1. ScMoO4 (C2/c), Sc migration by the vacancy mechanism, charge: 3, path: the easiest: ML-r2SCAN+U on a learned potential's paths E<sub>mig</sub> 2.41 eV
2. Co2O3 (R-3c), O migration by the interstitial mechanism, path: the easiest: ML-HSE06 on a learned potential's paths E<sub>mig</sub> 1.19 eV
3. TaK<sub>2</sub>SbO<sub>6</sub> (R-3, no. 148), potassium hopping between interstitial positions, ion charge: 1, path: the easiest: ML-r2SCAN on a learned potential's paths E<sub>mig</sub> 0.46 eV
4. monocalcium phosphate (P-1, no. 2), vacancy-mediated oxygen self-diffusion, ion charge: -2, path: the easiest: ML-r2SCAN on a learned potential's paths E<sub>mig</sub> 0.81 eV